Estimated by a model fitted to DFT

polar orthorhombic HfO2 [Pca21], nearest-neighbour pair of Fe at an interstitial site and the As-on-O substitution by estimated HSE06 -> association energy for As_O(0) + Fe_i(+2) → As_O–Fe_i(+2) 1.09 eV